Machine-learning estimates, not calculations

Task: estimate the ML-r²SCAN+rVV10 result for I4/mcm Ta5Ge3(101) on Pm-3m HoHg(110).
Answer: work of separation 2.93 J m-2

Q: What does ML-r²SCAN+rVV10 give for P-6m2 ZrTe(10-10) on P42/nmc Zn3P2(001) (remark: this method failed a lab check: work of separation)?
A: The work of separation is 0.58 J m-2.

Task: estimate the ML-r²SCAN+rVV10 result for a Cmc21 BaZnF4 (010)/P4mm BaTiO3 (110) stack.
Answer: work of separation 0.99 J m-2

Q: What does ML-r²SCAN+rVV10 give for a P63/mmc Ta2GaC (0001)/Fddd TiSi2 (010) stack?
A: The work of separation is 4.12 J m-2.

Q: What does ML-r²SCAN+rVV10 give for I4/mmm VNi3(001) on P-3m1 Rb2PtC2(10-10) (remark: this method failed a lab check: work of separation)?
A: The work of separation is 0.58 J m-2.

Q: What does ML-r²SCAN+rVV10 give for Fd-3m C(111) on R3m ZrCl2(0001)?
A: The work of separation is 0.24 J m-2.

Task: estimate the ML-r²SCAN+rVV10 result for Hf (0001) in contact with GaPO4 (01−12) (remark: this method failed a lab check: a work of adhesion's change between two substrates).
Answer: work of separation 2.59 J m-2

Q: What does ML-r²SCAN+rVV10 give for P-4m2 HgCdTe2(001) [zincblende (100)] on Pnma PbCl2(100)?
A: The work of separation is 0.25 J m-2.

Q: What does ML-r²SCAN+rVV10 give for P63/mmc Tm(10-10) on P4/nmm HfSiS(001)?
A: The work of separation is 1.97 J m-2.

Q: What does ML-r²SCAN+rVV10 give for Cu3Au (111) in contact with HfSiO4 (101) (remark: this method failed a lab check: a work of adhesion's change between two substrates)?
A: The work of separation is 1.06 J m-2.

Task: estimate the ML-r²SCAN+rVV10 result for R-3 Ba2BiSbO6(01-12) on P63/mmc MgMoN2(10-12).
Answer: work of separation 0.89 J m-2

Q: What does ML-r²SCAN+rVV10 give for P63/mmc LaSeF(10-10) on Pm-3m KZnF3(110)?
A: The work of separation is 0.52 J m-2.

Q: What does ML-r²SCAN+rVV10 give for a P63/mmc Na3P (10-10)/R-3m Bi2Te2S (0001) stack?
A: The work of separation is 0.41 J m-2.

Q: What does ML-r²SCAN+rVV10 give for Cmcm Nb2B3(010) on P4/mbm Hf3Si2(100)?
A: The work of separation is 4.1 J m-2.

Task: estimate the ML-r²SCAN+rVV10 result for La (111) in contact with NbB (010) (remark: this method has passed no lab check, and failed one on pairs that react).
Answer: work of separation 3.09 J m-2

Task: estimate the ML-r²SCAN+rVV10 result for a Pmmn Ag3Sn (001)/F-43m BP (100) stack (remark: this method failed a lab check: work of separation).
Answer: work of separation 1.77 J m-2